Estimates, from a fitted model

# ML-estimated cell parameter a [Å]; ML-estimated atomic volume [Å³]; ML-estimated formation enthalpy [eV/atom]; ML-estimated tensile modulus [GPa]; ML-estimated Debye temperature [K]
FeSbPd (F-43m), 5.898 17.79 -0.27 88 232
DyMgAu (P6$_3$mc), 7.41 22.3 -0.69 65 200
Ge2Ru (I4/mmm), 4.794 15.27 -0.25 223 438
KIn$_3$ (I$\bar{4}$m2), 7.01 31.1 -0.22 33.8 170
Fe$_{0.8}$Co$_{0.2}$O (P$\bar{6}$m2), 3.612 10.26 -1.43 145 447
Ti$_{0.92}$Co$_{0.08}$O$_2$ (P4$_2$/mnm), 4.400 10.39 -3.14 269 722
TbPbC$_2$O$_6$F (P$\bar{3}$c1), 6.158 12.05 -2.21 99 345
ZrLi (Pm$\bar{3}$m), 3.350 20.8 0.04 53 288